Estimates, from a fitted model

# ML-estimated bandgap [eV]; ML-estimated Debye temperature θ_D [kelvin]
Sn2GeSe3 is 0.92 194
KSbP0.1S1.9O8 is 4.57 280
cubic Al0.85In0.15As0.4Sb0.6 (F-43m) is 1.53 298
Ba3Ni2Cl2O4 is 2.24 260
SrLa4Ta2Ti2O16 is 3.59 426
Tm0.8Nd0.2Pt0.92Sb is 0.15 255
MnB4O7 (manganese tetraborate) is 6.09 889
Hg3O2I2 is 2.21 109
Ti2CaSr4N6 is 2.21 389
Ag15As4Se16Cl3 is 1.68 140
Ga3TaCa2Sr9N12 is 2.12 352
BaLaSn2Se6 is 1.17 200
La0.06Nd0.94MnTeO6 is 1.96 423
ZnRb2GeSe4 is 2.40 174
Rb2Se0.01Te0.99I6 is 1.38 110
Eu1.92Bi0.08O3 is 3.84 349
CsSrCl3 is 7.78 185
Dy0.5Er1.5O2Se is 3.25 330
Tl2Ce2O7 is 2.49 336
ZrPd0.12O1.88 is 3.23 511
Ag3SI0.9Br0.1 is 1.01 137
C2/c CrFe2Se6 is 0.55 280
K0.05ScTl0.95S2 is 1.53 255
K2CsPS4 is 3.71 181
Ag2SnBr0.5Cl5.5 is 2.98 143
Na2TeMo2O10 is 3.23 326
Cs2ZrTe3 is 1.36 120
Cu0.9Ag0.1I is 2.95 161
PbAg2ZnS4 is 1.48 203
AlAgSe1.8O0.2 is 2.52 215
FeSc3O6 is 2.84 631
SnS1.93Se0.07 is 2.11 229